Learned estimates of DFT results:

Calculations on KInTeO4 [No. 57] with ML-HSE yield a predicted minimum vertical gap between the valence and conduction bands of 4.24 eV.
Calculations on CaScGaTiO6 [No. 146] with ML-HSE yield a predicted minimum vertical gap between the valence and conduction bands of 5.25 eV.
Calculations on TcPN4 [No. 82] with ML-r²SCAN yield a predicted minimum vertical gap between the valence and conduction bands of 1.41 eV.
With ML-HSE, we obtain for PbMoAs2O8 [No. 15] a predicted minimum vertical gap between the valence and conduction bands of 3.10 eV.
With ML-r2SCAN+rVV10, we obtain for C7H4AtFO [No. 14] a predicted minimum vertical gap between the valence and conduction bands of 2.58 eV.
Calculations on CaAg2TiSe4 [No. 121] with ML-HSE yield a predicted minimum vertical gap between the valence and conduction bands of 2.14 eV.
With ML-r2SCAN+rVV10, we obtain for C2H7ClN4O4S [No. 2] a predicted minimum vertical gap between the valence and conduction bands of 3.98 eV.
Calculations on SrAg2TeO6 [P21/c] with ML-r²SCAN yield a predicted minimum vertical gap between the valence and conduction bands of 0.38 eV.
With ML-r2SCAN+U, we obtain for Co3Zr4O10Cl2 [No. 12] a predicted minimum vertical gap between the valence and conduction bands of 3.11 eV.
With ML-r²SCAN, we obtain for Li4SO5 [No. 15] a predicted minimum vertical gap between the valence and conduction bands of 5.86 eV.
Calculations on C18H14O2 [P-1] with ML-HSE yield a predicted minimum vertical gap between the valence and conduction bands of 3.13 eV.
With ML-HSE, we obtain for ILa2NbN4F [No. 15] a predicted minimum vertical gap between the valence and conduction bands of 1.35 eV.
Calculations on K2TiO3 [P21] with ML-r²SCAN yield a predicted minimum vertical gap between the valence and conduction bands of 4.48 eV.
Calculations on HoTmZr2O7 [No. 115] with ML-r²SCAN (remark: 4f levels left out) yield a predicted minimum vertical gap between the valence and conduction bands of 4.14 eV.
With ML-r2SCANh, we obtain for Cu2MgSe2 [R-3m] a predicted minimum vertical gap between the valence and conduction bands of 1.33 eV.
Calculations on MnGeSO6 [No. 166] with ML-r2SCAN+U+rVV10 yield a predicted minimum vertical gap between the valence and conduction bands of 3.62 eV.